Approximate values: calculated results with some random noise added.

For a defect pair of a lithium atom occupying a gallium lattice site and a scandium atom occupying a gallium lattice site in GaN, the transition level above valence band (-1/-2) expected from approximate HSE is 1.16 eV.
For Ca on Ga's site next to Hf on Ga's site in beta-Ga2O3 (C2/m), the transition level above valence band (+1/0) at the approximate HSE level of theory is about 0.89 eV.
For Ca on Al's site next to Ga on Al's site in wurtzite AlN (P63mc), the transition level above valence band (+1/0) expected from approximate HSE is about 0.69 eV.
Turning to a defect pair of a beryllium atom occupying an aluminum lattice site and a carbon atom occupying a nitrogen lattice site in AlN, the approximate HSE transition level above valence band (0/-1) amounts to about 1.65 eV.
For a defect pair of a carbon atom occupying an oxygen lattice site and a tungsten atom occupying a hafnium lattice site in monoclinic HfO2 (P21/c, #14) (remark: the host may rearrange around C_O–W_Hf(+7); C_O–W_Hf(+7) may not be converged; C_O–W_Hf(+5) has rearranged away from the named sites; C_O–W_Hf can rearrange into a lower defect), the transition level above valence band (+7/+5) at the approximate HSE level of theory is about 1.49 eV.
If you need the transition level above valence band (-1/-3) for a defect pair of a carbon atom occupying an aluminum lattice site and a carbon atom occupying an oxygen lattice site in sapphire (Al2O3) (remark: a level of C_Al–C_O may be missing), approximate r²SCAN gives 4.90 eV.
This section concerns a defect pair of a fluorine vacancy defect and the hydrogen interstitial in CaF2 (Fm-3m, #225) (remark: the atom fills the vacancy; at or just beyond a band edge in HSE06), whose transition level above valence band (0/-2) in approximate PBE0 is about 10.4 eV.
Applied to a defect pair of an aluminum atom occupying a silicon lattice site and a carbon atom occupying a silicon lattice site in beta-Si3N4, approximate r²SCAN gives the transition level above valence band (-2/-3) as about 3.9 eV.
Result for a defect pair of a zirconium atom occupying an yttrium lattice site and an yttrium vacancy defect in cubic Y2O3 (remark: the host may rearrange around Zr_Y–v_Y(+1)), approximate PBE0 level, transition level above valence band (+1/-2): about 1.95 eV.
With the approximate r²SCAN functional, the transition level above valence band (0/-1) for a defect pair of a carbon atom occupying a gallium lattice site and a nitrogen vacancy defect in GaN (remark: C_Ga–v_N can rearrange into a lower defect; at or just beyond a band edge in HSE06) works out to about 2.6 eV.
As for a defect pair of a titanium atom occupying a hafnium lattice site and an oxygen vacancy defect in hafnon (HfSiO4), the transition level above valence band (-1/-2) with approximate HSE comes out at 6.22 eV.
